crystal & space group & method & electron effective mass [m0] \\
\hline
MoF4 & Cmce & ML-r2SCAN+U+rVV10 & 7 \\